Estimated by a model fitted to DFT

surrogate r²SCAN+rVV10 gives a NdCd(100)/WO₃(001) junction (remark: this method failed a lab check: work of separation) an ideal work of separation (W_sep) of 3.88 J m-2.

surrogate r²SCAN+rVV10 predicts that an Au(100)/AuI(001) junction (remark: this method failed a lab check: work of separation) has an ideal work of separation (W_sep) of 0.46 J m-2.

surrogate r²SCAN+rVV10 predicts that Cmcm CaAg(010) on Ccce AuSn4(010) has an ideal work of separation (W_sep) of 1.44 J m-2.

surrogate r²SCAN+rVV10 predicts that a Co₂AlSi₂(11-20)/TaSi₂(10-10) junction has an ideal work of separation (W_sep) of 3.44 J m-2.

surrogate r²SCAN+rVV10 predicts that I4/mcm W2B(211) on Fm-3m Pb(111) has an ideal work of separation (W_sep) of 2.42 J m-2.

surrogate r²SCAN+rVV10 gives Fm-3m LaSe(100) on R-3m Ti8C5(01-12) an ideal work of separation (W_sep) of 1.43 J m-2.

surrogate r²SCAN+rVV10 gives a Cu(100)/Ti(10-11) junction an ideal work of separation (W_sep) of 3.92 J m-2.

surrogate r²SCAN+rVV10 predicts that a HfN(100)/Ta₂C(10-10) junction has an ideal work of separation (W_sep) of 4.15 J m-2.